Machine-learning estimates, not calculations

Cr<sub>3</sub>C(010) [Pnma]/Ta<sub>2</sub>N(0001) [P-31m]; ML-estimated r2SCAN+rVV10; work of separation W<sub>sep</sub> 6.5 J/m^2
P63/mmc WS2(0001) on Pnma LaGaO3(110); ML-estimated r2SCAN+rVV10; work of separation W<sub>sep</sub> 0.3 J/m^2
CoSi<sub>2</sub>(111) [Fm-3m]/ScNi<sub>2</sub>(111) [Fd-3m]; ML-estimated r2SCAN+rVV10; work of separation W<sub>sep</sub> 4 J/m^2
AuSn(0001) [P6<sub>3</sub>/mmc]/PtS<sub>2</sub>(0001) [P-3m1]; ML-estimated r2SCAN+rVV10 (remark: this method failed a lab check: work of separation); work of separation W<sub>sep</sub> 0.6 J/m^2
Rb<sub>2</sub>HgO<sub>2</sub>(101) [I4/mmm]/AlP(100) [F-43m]; ML-estimated r2SCAN+rVV10; work of separation W<sub>sep</sub> 1.1 J/m^2
WSi<sub>2</sub>(101) [I4/mmm]/GaN(10-10) [P6<sub>3</sub>mc]; ML-estimated r2SCAN+rVV10 (remark: this method failed a lab check: work of separation); work of separation W<sub>sep</sub> 2.3 J/m^2
CuAl(10-1) [C2/m]/ScGe(001) [Cmcm]; ML-estimated r2SCAN+rVV10; work of separation W<sub>sep</sub> 2.4 J/m^2
I-43m Pd16S7(110) on Fm-3m Cu(111); ML-estimated r2SCAN+rVV10; work of separation W<sub>sep</sub> 2.7 J/m^2
CoAl<sub>2</sub>O<sub>4</sub>(100) [Fd-3m]/SiO<sub>2</sub>(001) [I-42d]; ML-estimated r2SCAN+rVV10; work of separation W<sub>sep</sub> 2.8 J/m^2
K(110)/YAlO<sub>3</sub>(100); ML-estimated r2SCAN+rVV10 (remark: this method failed a lab check: a work of adhesion's change between two substrates); work of separation W<sub>sep</sub> 0.6 J/m^2
I-42m Cu2HgGeS4(110) on I-42d CuGaS2(110); ML-estimated r2SCAN+rVV10; work of separation W<sub>sep</sub> 1 J/m^2
CuInO<sub>2</sub>(11-20) [R-3m]/Ag<sub>4</sub>SiO<sub>4</sub>(110) [P4<sub>2</sub>/n]; ML-estimated r2SCAN+rVV10; work of separation W<sub>sep</sub> 1.2 J/m^2